| formula | space group | theory | electron effective mass along the c axis [mₑ] |
|---|---|---|---|
| Ra(OH)Br | Pnma | ML-r2SCAN | 0.4 |
| Bi6SnTe10 | R-3m | ML-r²SCAN+rVV10 | 1.2 |
| Sc3SBr3Cl4 | P3m1 | ML-r²SCAN+rVV10 | 9 |
| ZnCaTiO4 | Imma | ML-r²SCAN+U | 1.5 |
| Ca3NpO4Cl4 | P4mm | ML-r2SCAN | 14 |
| Bi2GeO4 | Imma | ML-r²SCAN+U | 0.6 |
| LiTlPaS3 | Cmcm | ML-r2SCAN | 8 |
| FrAcF4 | P4/mmm | ML-r2SCAN | 0.5 |
| ZrSc3Ta3Bi7Rh7 | P2 | ML-r2SCAN | 0.6 |
| BaCa2(SiO3)2F2 | Cmcm | ML-r2SCAN | 0.5 |
| Y3TcBi3MoO14 | P-1 | ML-r2SCAN | 1.9 |
| CaCuF5 | P21/c | ML-r²SCAN+rVV10 | 4 |
| LiPO3 | P21/c | ML-r2SCAN | 0.6 |
| BeCr2Sn3SbTe2Se6 | P3m1 | ML-r2SCAN | 1.8 |
| ZnSrGa4S8 | P-31m | ML-r2SCAN | 0.5 |
| Hf2TeH8C16N4 | Pmmm | ML-r²SCAN+rVV10 | 1.9 |
| Rb3CuI5 | Ibam | ML-r²SCAN+rVV10 | 6 |
| MnW3(VO4)6 | R3 | ML-r²SCAN+U | 4 |
| SrHf4N6 | Cmcm | ML-r2SCAN | 2.1 |
| Cs2Zr6CN10 | P3m1 | ML-r2SCAN | 2.7 |
| CuHg2GaSe4 | I-42m | ML-r2SCAN | 0.05 |
| CsYS4 | P4/nbm | ML-r²SCAN+rVV10 | 4 |
| Sr3Eu3NbGaI20 | P2/m | ML-r²SCAN+U+rVV10 | 2.7 |
| Li2CdCl4 | I-4 | ML-r²SCAN+rVV10 | 0.6 |
| CsK2SrMgSb3 | Pmc21 | ML-r²SCAN+rVV10 | 0.6 |
| Sr2PtSnO6 | R-3m | ML-r2SCAN | 1.6 |
| Mg8Cd4In14Se19S14 | P4/nbm | ML-r²SCAN+rVV10 | 0.23 |
| BaGa2As2O7 | R32 | ML-r2SCAN | 4 |
| Sr2CaTe3O12 | Pnc2 | ML-r2SCAN | 0.5 |
| Ra2MgAs2 | Ibam | ML-r²SCAN+rVV10 | 0.26 |
| SrYAgTeSe2 | Cmcm | ML-r²SCAN+rVV10 | 1.4 |
| CsRb2LiCl4 | Cmcm | ML-r²SCAN+rVV10 | 0.5 |